Surrogate-model predictions

Q: What does surrogate DFT-HSE06 give for a defect pair of an Ag-on-In substitution and a Ca-on-In substitution in InP (indium monophosphide)?
A: The association energy (> 0 is attractive) for Ag$_{In}$[−2] + Ca$_{In}$[−1] → (Ag$_{In}$-Ca$_{In}$)[−3] is -0.56 eV.

Task: estimate the estimated DFT-HSE06 result for a defect pair of a monovacancy and a C interstitial in Si (elemental silicon).
Answer: association energy (> 0 is attractive) for V$_{Si}$[−1] + C$_{i}$[0] → (V$_{Si}$-C$_{i}$)[−1] 3 eV

Q: What does ML-estimated DFT-HSE06 give for a defect pair of a N-on-O substitution and a K interstitial in MgO (magnesium monoxide)?
A: The association energy (> 0 is attractive) for N$_{O}$[−1] + K$_{i}$[+1] → (N$_{O}$-K$_{i}$)[0] is 0.66 eV.

Q: What does estimated DFT-HSE06 give for Se on S's site next to interstitial Li in 2H-MoS2 (space group P63/mmc)?
A: The association energy (> 0 is attractive) for neutral defects is -0.08 eV.

Task: estimate the ML-estimated DFT-HSE06 result for Hf on Ge's site next to La on Ge's site in α-quartz GeO2 (space group P3121).
Answer: association energy (> 0 is attractive) for neutral defects 0.48 eV

Task: estimate the ML-predicted DFT-HSE06 result for a defect pair of a vacancy on the O sublattice and a K interstitial in alpha-quartz silicon(IV) oxide.
Answer: association energy (> 0 is attractive) for V$_{O}$[+2] + K$_{i}$[+1] → (V$_{O}$-K$_{i}$)[+3] -1.18 eV

Q: What does ML-estimated DFT-HSE06 give for a defect pair of a Ta-on-B substitution and a Cr interstitial in BN (boron nitride) (space group F$\bar{4}$3m, #216)?
A: The association energy (> 0 is attractive) for neutral defects is 2.33 eV.

Task: estimate the estimated DFT-HSE06 result for a defect pair of a N interstitial and an O self-interstitial in β-gallium sesquioxide (space group C2/m, #12).
Answer: association energy (> 0 is attractive) for neutral defects 0.65 eV

Task: estimate the estimated DFT-HSE06 result for a defect pair of a N-on-O substitution and a Cr interstitial in baddeleyite-type hafnium(IV) oxide.
Answer: association energy (> 0 is attractive) for Fermi level in the middle of the gap 1.22 eV

Task: estimate the estimated DFT-HSE06 result for a defect pair of a Ga-on-Si substitution and a vacancy on the N sublattice in β-trisilicon tetranitride.
Answer: association energy (> 0 is attractive) for Ga$_{Si}$[−1] + V$_{N}$[+1] → (Ga$_{Si}$-V$_{N}$)[0] 1.77 eV

Q: What does surrogate DFT-HSE06 give for a defect pair of a Cl interstitial and a Co interstitial in CdTe (cadmium(II) telluride)?
A: The association energy (> 0 is attractive) for Cl$_{i}$[+1] + Co$_{i}$[+1] → (Cl$_{i}$-Co$_{i}$)[+2] is 0.07 eV.

Task: estimate the estimated DFT-HSE06 result for a defect pair of a N-on-C substitution and a Se-on-C substitution in 4H-carborundum.
Answer: association energy (> 0 is attractive) for Fermi level at the conduction band minimum 0.42 eV

Q: What does ML-predicted DFT-HSE06 give for a defect pair of a Mg-on-Ti substitution and a S-on-O substitution in anatase (titanium(IV) oxide)?
A: The association energy (> 0 is attractive) for Mg$_{Ti}$[−2] + S$_{O}$[+2] → (Mg$_{Ti}$-S$_{O}$)[0] is 0.83 eV.

Q: What does ML-predicted DFT-HSE06 give for a defect pair of a vacancy on the O sublattice and a Na interstitial in ordered Hf$_{0.5}$Zr$_{0.5}$O$_2$ (space group Pc, #7) (ordered arrangement of the alloy atoms)?
A: The association energy (> 0 is attractive) for neutral defects is 1.17 eV.

Q: What does surrogate DFT-HSE06 give for a defect pair of a Be-on-Ga substitution and a Li-on-Ga substitution in GaAs (gallium monoarsenide)?
A: The association energy (> 0 is attractive) for Be$_{Ga}$[−1] + Li$_{Ga}$[0] + h⁺ → (Be$_{Ga}$-Li$_{Ga}$)[0] is 0.18 eV.

Q: What does estimated DFT-HSE06 give for Cl on F's site next to Mg on Ca's site in CaF2 (space group Fm-3m)?
A: The association energy (> 0 is attractive) for Cl$_{F}$[0] + Mg$_{Ca}$[0] → (Cl$_{F}$-Mg$_{Ca}$)[0] is 0.75 eV.

Task: estimate the surrogate DFT-HSE06 result for a defect pair of a substitutional Ga dopant and a substitutional Zn dopant in Ge (germanium).
Answer: association energy (> 0 is attractive) for Ga$_{Ge}$[−1] + Zn$_{Ge}$[−2] → (Ga$_{Ge}$-Zn$_{Ge}$)[−3] -0.88 eV

Q: What does ML-predicted DFT-HSE06 give for a defect pair of a Si-on-In substitution and a Mn interstitial in bixbyite diindium trioxide (space group Ia$\bar{3}$, #206)?
A: The association energy (> 0 is attractive) for Si$_{In}$[+1] + Mn$_{i}$[0] → (Si$_{In}$-Mn$_{i}$)[+1] is 0.68 eV.

Q: What does ML-estimated DFT-HSE06 give for a defect pair of a substitutional Bi dopant and a Li interstitial in diamond (carbon)?
A: The association energy (> 0 is attractive) for Bi$_{C}$[+1] + Li$_{i}$[+1] → (Bi$_{C}$-Li$_{i}$)[+2] is -0.31 eV.

Q: What does surrogate DFT-HSE06 give for a defect pair of a S-on-O substitution and a Zr-on-Cu substitution in cuprite red copper oxide?
A: The association energy (> 0 is attractive) for S$_{O}$[0] + Zr$_{Cu}$[0] → (S$_{O}$-Zr$_{Cu}$)[0] is 0.11 eV.

Q: What does ML-estimated DFT-HSE06 give for a defect pair of a Sc-on-Zr substitution and a W-on-Zr substitution in baddeleyite (zirconium(IV) oxide)?
A: The association energy (> 0 is attractive) for Fermi level at the host's own trapped hole's level is 0.05 eV.

Task: estimate the ML-DFT-HSE06 result for a defect pair of a F-on-N substitution and a Nb-on-Ga substitution in GaN (gallium mononitride).
Answer: association energy (> 0 is attractive) for Fermi level at the valence band maximum -1.85 eV

Task: estimate the estimated DFT-HSE06 result for Na on Zn's site next to interstitial Cl in zinc-blende ZnS (space group F-43m).
Answer: association energy (> 0 is attractive) for neutral defects 2.01 eV

Task: estimate the ML-DFT-HSE06 result for a defect pair of a Hf-on-Al substitution and a W-on-Al substitution in alpha-aluminum(III) oxide.
Answer: association energy (> 0 is attractive) for Hf$_{Al}$[+1] + W$_{Al}$[+3] → (Hf$_{Al}$-W$_{Al}$)[+4] -1.25 eV

Q: What does ML-predicted DFT-HSE06 give for Mg on Sn's site next to interstitial C in rutile SnO2 (space group P42/mnm)?
A: The association energy (> 0 is attractive) for neutral defects is 5.92 eV.

Task: estimate the ML-predicted DFT-HSE06 result for a defect pair of a Ga-on-Sc substitution and a K interstitial in cubic scandium sesquioxide (space group Ia$\bar{3}$, #206).
Answer: association energy (> 0 is attractive) for Fermi level in the middle of the gap 0.41 eV

Task: estimate the estimated DFT-HSE06 result for a defect pair of an In-on-Al substitution and a K interstitial in AlAs (aluminium arsenide).
Answer: association energy (> 0 is attractive) for In$_{Al}$[0] + K$_{i}$[+1] → (In$_{Al}$-K$_{i}$)[+1] 0.11 eV

Task: estimate the ML-estimated DFT-HSE06 result for a defect pair of a B-on-Al substitution and a Cl-on-N substitution in AlN (aluminium nitride).
Answer: association energy (> 0 is attractive) for neutral defects 1.57 eV

Task: estimate the estimated DFT-HSE06 result for a defect pair of a Ge-on-Si substitution and an In-on-Si substitution in zircon-type hafnium(IV) silicate.
Answer: association energy (> 0 is attractive) for Fermi level at the valence band maximum -0.09 eV

Task: estimate the surrogate DFT-HSE06 result for a defect pair of a Lu-on-W substitution and a N-on-Se substitution in 2H-tungsten(IV) selenide.
Answer: association energy (> 0 is attractive) for neutral defects 0.79 eV

Q: What does surrogate DFT-HSE06 give for a defect pair of a N-on-Sb substitution and a vacancy on the Ga sublattice in GaSb (gallium(III) antimonide)?
A: The association energy (> 0 is attractive) for Fermi level in the middle of the gap is 0.41 eV.

Q: What does estimated DFT-HSE06 give for W on Ga's site next to Zr on In's site in InGaZnO4 (space group P2/m) (an ordered alloy)?
A: The association energy (> 0 is attractive) for W$_{Ga}$[+1] + Zr$_{In}$[+1] → (W$_{Ga}$-Zr$_{In}$)[+2] is -0.17 eV.